ML-DFT-r2SCAN predicts that GdAc7O12 (I212121) (at 300 K) has a lattice thermal conductivity κ_pure of isotopically pure material of 5.4 W/(m K).

ML-DFT-r2SCAN gives K2 O3 Zr1 (Cmce) (at 300 kelvin) a lattice thermal conductivity κ_pure of isotopically pure material of 1.86 W/(m K).

ML-r2SCAN+rVV10 predicts that Na6Ge5Te6As2Se3 (P3) (at 300 K) has a lattice thermal conductivity κ_pure of isotopically pure material of 0.49 W/(m K).

ML-r2SCAN+rVV10 gives Cu2 Mg1 Se2 Sn1 Te2 (C2) (at 300 kelvin) a lattice thermal conductivity κ_pure of isotopically pure material of 4.9 W/(m K).

ML-r2SCAN+rVV10 predicts that Ba2Sr3Mg15Mn10P20 (P-3m1) (at 300 K) has a lattice thermal conductivity κ_pure of isotopically pure material of 3.8 W/(m K).

ML-DFT-r2SCAN gives Cs2ZnSnSe4 (I-42m) (temperature: 300) a r2SCAN-BTE orientationally averaged lattice thermal conductivity at 300 K in the isotopically pure limit of 1.23 W/(m K).

ML-r2SCAN+rVV10 gives Al1 As1 Ga3 P3 (P1) a r2SCAN-BTE orientationally averaged lattice thermal conductivity at 300 K in the isotopically pure limit of 45 W/(m K).

ML-r2SCAN+rVV10 predicts that Mg2 S4 Ti1 (Pnma) has a r2SCAN-BTE orientationally averaged lattice thermal conductivity at 300 K in the isotopically pure limit of 3.9 W/(m K).